Task: estimate the ML-r²SCAN+U+rVV10 result for CoTe<sub>2</sub>Cl<sub>10</sub> (space group Cc).
Answer: shear elastic modulus 7.4 GPa

Task: estimate the ML-r2SCAN result for Hf3Ta11Al3BN6 (space group P-6m2).
Answer: shear elastic modulus 131 GPa

Task: estimate the ML-r2SCAN result for TaCo<sub>2</sub> (space group Fd-3m).
Answer: shear elastic modulus 106 GPa

Task: estimate the ML-r2SCAN result for BaGe(AsO<sub>4</sub>)<sub>2</sub> (space group C2/m).
Answer: shear elastic modulus 45.1 GPa

Q: What does ML-r2SCAN give for Y<sub>6</sub>WO<sub>12</sub> (space group P321)?
A: The shear elastic modulus is 68 GPa.

Task: estimate the ML-r2SCAN result for Sc<sub>8</sub>Ti<sub>8</sub>ZnGa<sub>7</sub>Cu<sub>8</sub> (space group I-4m2).
Answer: shear elastic modulus 57 GPa

Task: estimate the ML-r2SCAN result for Sc5Ta5Sb4C3 (space group P-31m).
Answer: shear elastic modulus 74 GPa

Task: estimate the ML-r²SCAN+D4 result for Er<sub>2</sub>Zn (space group P-3m1).
Answer: shear elastic modulus 33.5 GPa

Q: What does ML-r²SCAN+U give for TlFeI<sub>2</sub>F<sub>4</sub> (space group P-1)?
A: The shear elastic modulus is 9.3 GPa.

Q: What does ML-r²SCAN+rVV10 give for LaTe<sub>3</sub>S (space group P4/nmm)?
A: The shear elastic modulus is 25.9 GPa.

Q: What does ML-r²SCAN+rVV10 give for ZrTiZnN (space group Fddd)?
A: The shear elastic modulus is 88 GPa.

Q: What does ML-r2SCAN give for Gd<sub>6</sub>SeO<sub>12</sub> (space group Ama2)?
A: The shear elastic modulus is 63 GPa.